Estimated by a model fitted to DFT

We ran ML-predicted r²SCAN+rVV10 on a Nb$_{3}$Pt(100) [Pm$\bar{3}$n]/In(001) [I4/mmm] junction and found that its interfacial work of separation is 2.83 J m-2. We ran ML-predicted r²SCAN+rVV10 on a TbZn(110) [Pm$\bar{3}$m]/KErS$_{2}$(10$\bar{1}$4) [R$\bar{3}$m] junction (remark: this method failed a lab check: work of separation) and found that its interfacial work of separation is 1.27 J m-2. We ran ML-predicted r²SCAN+rVV10 on a CaAgP(10$\bar{1}$0) [P$\bar{6}$2m]/AuI(001) [P4$_{2}$/ncm] junction and found that its interfacial work of separation is 0.55 J m-2. We ran ML-predicted r²SCAN+rVV10 on a PrB$_{6}$(111) [Pm$\bar{3}$m]/PdHg(101) [P4/mmm] junction and found that its interfacial work of separation is 1.82 J m-2. We ran ML-predicted r²SCAN+rVV10 on a NdMg$_{2}$(111) [Fd$\bar{3}$m]/SmSI(0001) [R$\bar{3}$m] junction (remark: this method failed a lab check: work of separation) and found that its interfacial work of separation is 0.74 J m-2. When Pm-3m ScAl3(100) on R-3m Y2C(10-14) is calculated with ML-predicted r²SCAN+rVV10, the interfacial work of separation is 2.08 J m-2. We ran ML-predicted r²SCAN+rVV10 on an YMg(100) [Pm$\bar{3}$m]/NbIr$_{3}$(110) [Pm$\bar{3}$m] junction and found that its interfacial work of separation is 4.94 J m-2. We ran ML-predicted r²SCAN+rVV10 on P-4m2 Ga2AsP(112) [zincblende (110)] on R-3m RbLaO2(10-14) and found that its interfacial work of separation is 0.63 J m-2. We ran ML-predicted r²SCAN+rVV10 on a Nb$_{2}$AlC(0001) [P6$_{3}$/mmc]/ZrB$_{12}$(111) [Fm$\bar{3}$m] junction and found that its interfacial work of separation is 8.13 J m-2. When a Mo$_{5}$Si$_{3}$(110) [I4/mcm]/Na(110) [Im$\bar{3}$m] junction is calculated with ML-predicted r²SCAN+rVV10, the interfacial work of separation is 1.54 J m-2. When Pm-3m TiIr3(100) on R3m MoS2(0001) is calculated with ML-predicted r²SCAN+rVV10 (remark: this method failed a lab check: work of separation), the interfacial work of separation is 2.05 J m-2. We ran ML-predicted r²SCAN+rVV10 on an InP(100) [F$\bar{4}$3m]/Cu$_{2}$CdSiTe$_{4}$(001) [I$\bar{4}$2m] junction and found that its interfacial work of separation is 1.09 J m-2. When an AgInS$_{2}$(101) [I$\bar{4}$2d]/LiAlSi(110) [F$\bar{4}$3m] junction is calculated with ML-predicted r²SCAN+rVV10, the interfacial work of separation is 1.23 J m-2. When a WC(10$\bar{1}$1) [P$\bar{6}$m2]/LiRhO$_{2}$(10$\bar{1}$4) [R$\bar{3}$m] junction is calculated with ML-predicted r²SCAN+rVV10 (remark: this method failed a lab check: work of separation), the interfacial work of separation is 3.35 J m-2. We ran ML-predicted r²SCAN+rVV10 on Pmmn Ag3Sn(001) on P63/mmc MoSe2(0001) (remark: this method failed a lab check: work of separation) and found that its interfacial work of separation is 0.5 J m-2. We ran ML-predicted r²SCAN+rVV10 on P-6m2 TaN(10-10) on I-4 InPS4(100) (remark: this method failed a lab check: work of separation) and found that its interfacial work of separation is 0.27 J m-2. We ran ML-predicted r²SCAN+rVV10 on a MoO$_{2}$(101) [P4$_{2}$/mnm]/CaF$_{2}$(110) [Fm$\bar{3}$m] junction (remark: this method failed a lab check: work of separation) and found that its interfacial work of separation is 1.28 J m-2. We ran ML-predicted r²SCAN+rVV10 on a BaMoO$_{3}$(100) [Pm$\bar{3}$m]/ThOS(001) [P4/nmm] junction (remark: this method failed a lab check: work of separation) and found that its interfacial work of separation is 1.6 J m-2. When a CaZn$_{2}$P$_{2}$(10$\bar{1}$1) [P$\bar{3}$m1]/InF$_{3}$(01$\bar{1}$2) [R$\bar{3}$c] junction is calculated with ML-predicted r²SCAN+rVV10, the interfacial work of separation is 0.79 J m-2. We ran ML-predicted r²SCAN+rVV10 on the orthorhombic perovskite-structured NaTaO$_{3}$(001)/Ta(110) interface (remark: this method failed a lab check: a work of adhesion's change between two substrates) and found that its interfacial work of separation is 2 J m-2. We ran ML-predicted r²SCAN+rVV10 on a PtSe$_{2}$(0001) [P$\bar{3}$m1]/CuMnAs(100) [P4/nmm] junction and found that its interfacial work of separation is 1.09 J m-2. When a WO$_{3}$(001) [P4/nmm]/CoAsS(010) [Pca2$_{1}$] junction is calculated with ML-predicted r²SCAN+rVV10, the interfacial work of separation is 0.89 J m-2. We ran ML-predicted r²SCAN+rVV10 on a TaSb$_{2}$(001) [C2/m]/CaSb$_{2}$O$_{6}$(11$\bar{2}$0) [P$\bar{3}$1m] junction (remark: this method failed a lab check: work of separation) and found that its interfacial work of separation is 4.06 J m-2. When an Ir(111) [Fm$\bar{3}$m]/RbDyO$_{2}$(0001) [R$\bar{3}$m] junction is calculated with ML-predicted r²SCAN+rVV10 (remark: this method failed a lab check: work of separation), the interfacial work of separation is 0.5 J m-2. When Pm-3m VTc(111) on I-42m Zr3GeO8(001) is calculated with ML-predicted r²SCAN+rVV10 (remark: this method failed a lab check: work of separation), the interfacial work of separation is 2.52 J m-2. When a NdS$_{2}$(100) [P2$_{1}$/c]/FeP$_{2}$(101) [Pnnm] junction is calculated with ML-predicted r²SCAN+rVV10, the interfacial work of separation is 1.51 J m-2. When a HfMo$_{2}$(111) [Fd$\bar{3}$m]/CaMg$_{2}$Sb$_{2}$(0001) [P$\bar{3}$m1] junction is calculated with ML-predicted r²SCAN+rVV10 (remark: this method failed a lab check: work of separation), the interfacial work of separation is 2.44 J m-2. We ran ML-predicted r²SCAN+rVV10 on Pb(001) on VC(001) (rock salt structure) (remark: this method has passed no lab check, and failed one on pairs that react) and found that its interfacial work of separation is 0.87 J m-2. We ran ML-predicted r²SCAN+rVV10 on the tugarinovite-structured WO$_{2}$(111)/CuPd(110) interface (remark: this method has passed no lab check, and failed one on pairs that react) and found that its interfacial work of separation is 1.9 J m-2. When a CdS(0001)A [P6$_{3}$mc]/RbLuSe$_{2}$(0001) [R$\bar{3}$m] junction is calculated with ML-predicted r²SCAN+rVV10, the interfacial work of separation is 0.34 J m-2. We ran ML-predicted r²SCAN+rVV10 on a LaRhO$_{3}$(001) [Pnma]/CdTe(110) [F$\bar{4}$3m] junction and found that its interfacial work of separation is 0.74 J m-2. We ran ML-predicted r²SCAN+rVV10 on a LuVO$_{4}$(100) [I4$_{1}$/amd]/MgTe$_{2}$O$_{5}$(010) [Pbcn] junction and found that its interfacial work of separation is 1.07 J m-2.